Surrogate-model predictions

surrogate r2SCAN+rVV10 run on SnO (001)/Ba2OTe (001) finished: ideal work of separation = 0.29 J/m2
surrogate r2SCAN+rVV10 run on RuAl (100)/RbHoS2 (0001) (remark: this method failed a lab check: work of separation) finished: ideal work of separation = 0.51 J/m2
surrogate r2SCAN+rVV10 run on RuB2 (001)/Cu3Al (100) finished: ideal work of separation = 3.59 J/m2
surrogate r2SCAN+rVV10 run on P63/mmc Zr2InN(10-10) on R-3m MgAl2Se4(0001) (remark: this method failed a lab check: work of separation) finished: ideal work of separation = 0.52 J/m2